Surrogate-model predictions

tetragonal Ni2B(101) on rhombohedral As(0001); ML-r2SCAN+rVV10; W_sep 1.88 J/m²
hexagonal NbSe2(0001) on hexagonal Ti2InN(10-10); ML-r2SCAN+rVV10; W_sep 1.32 J/m²
tetragonal HfH2(101) on trigonal Ti2O(10-10); ML-r2SCAN+rVV10; W_sep 3.57 J/m²
P4/mmm FePt(001) on Fm-3m BaSe(100); ML-r2SCAN+rVV10 (remark: this method failed a lab check: work of separation); W_sep 1.03 J/m²
cubic KMgF3(110) on monoclinic LaTaO4(001); ML-r2SCAN+rVV10; W_sep 1.07 J/m²
monoclinic Ag2SiS3(10-1) on hexagonal BN(0001); ML-r2SCAN+rVV10; W_sep 0.24 J/m²
tetragonal ZnF2(100) on cubic BeTe(110); ML-r2SCAN+rVV10; W_sep 1.27 J/m²
cubic SrTiO3(100) on hexagonal CuScO2(11-20); ML-r2SCAN+rVV10; W_sep 1.6 J/m²